Compound & Symmetry & Method & Largest longitudinal d [pC/N] \\
\hline
Li6Mg4BeSe8 & P63 & ML-r2SCAN meta-GGA & 5.3 \\
Cu2MnGeSe2S2 & C2 & ML-r2SCAN meta-GGA & 1.3 \\
SiMoO$_{4}$ & I4$_{1}$md & ML-r²SCAN+U and HSE06 & 1.5 \\
RuGa$_{4}$P$_{4}$ & P1 & ML-r2SCAN meta-GGA & 2.1 \\
Sr$_{3}$MgWO$_{7}$ & I4mm & ML-r²SCAN+U and PBEsol+U & 7.8 \\
Sr2LaCu2InO7 & Ima2 & ML-r²SCAN and HSE06 & 3.4 \\
sodalite-type Li$_{4}$Be$_{3}$(PO$_{4}$)$_{3}$Cl & - & ML-r2SCAN meta-GGA & 1.1 \\
Sn$_{4}$OF$_{11}$ & P1 & ML-r²SCAN+U and HSE06 & 15.2 \\
KV(CO$_{3}$)F & P$\bar{6}$c2 & ML-r²SCAN+U and HSE06 & 2.2 \\
Sc$_{2}$TeO$_{6}$ & P321 & ML-r2SCAN meta-GGA & 0.9 \\
CaPrGa3OSe6 & P21 & ML-r2SCAN meta-GGA & 3.7 \\
Li$_{2}$ZnGeTe$_{2}$S$_{2}$ & C2 & ML-r2SCAN meta-GGA & 3.5 \\
NaYP2O7 & P21, no. 4 & ML-r2SCAN meta-GGA & 6.1 \\
Ga$_{4}$OF$_{11}$ & P1 & ML-r²SCAN+U and HSE06 & 3.7 \\
NbOI$_{2}$ & C2 & ML-r²SCAN+rVV10 and r²SCAN & 58.1 \\
Ca$_{3}$C$_{3}$Te & P$\bar{6}$m2 & ML-r2SCAN meta-GGA & 15.0 \\